Compound & Space group & System & Theory & Remark & Result \\
\hline
CdTc in contact with a-ZrO2 & - & - & ML-r²SCAN & a learned potential made the glass; this method failed a lab check & EWF 3.88 eV \\
a-Sn0.7Ti0.3O2/GaN interface & - & - & ML-r²SCAN with hybrid band edges & a learned potential made the glass; this method failed a lab check & CBO (insulator relative to the semiconductor) -0.33 eV \\
BaO4Sr3 & Cmmm, No. 65 & N(O) center & ML-HSE06 & further charges may be stable & (+/0) thermodynamic transition level above the valence band edge 0.94 eV \\
Cu3NbS4 & P-43m & Tm on Cu's site & ML-r²SCAN with HSE06 band edges & further charges may be stable; 4f levels left out & (0/-) thermodynamic transition level above the valence band edge 2.41 eV \\
crystalline PtZn in contact with a-HfO2, with 7 O/nm² at the interface & - & - & ML-r²SCAN & a learned potential made the glass; this method failed a lab check & EWF 5.47 eV \\
Mg0.125Zn0.875O/In0.3125Al0.625Ga0.0625N on AlN(0001) & - & - & ML-HSE06 with spin–orbit coupling & this method failed a lab check & CBO (second layer relative to the first layer) -0.11 eV \\
InNdSe5Sr2 & Cmc21, No. 36 & - & ML-HSE06 with spin-orbit coupling where it matters, over all directions & - & average electron effective mass 0.28 m0 \\
Al4Er2O15Sr6 & P42/mbc, No. 135 & at T = 300 K & ML-r²SCAN & - & kL (no isotope scattering) 2.06 W/(m·K) \\
ZrN deposited on ZnO (0001) & - & - & ML-r²SCAN & - & specific interface energy γi -2.34 J/m2 \\
amorphous Ga0.51Ta0.49O1.99 & - & - & ML-r²SCAN with HSE06's shift & a learned potential made the glass; this method failed a lab check & predicted Tauc gap 4.83 eV \\
HfMo3O6 & C2/m, No. 12 & - & ML-r²SCAN & - & formation energy from the elements -2.25 eV atom⁻¹ \\
amorphous Hf46Nb15Te39 & - & - & ML-r²SCAN+rVV10 & a learned potential made the glass & Young's modulus 65 GPa \\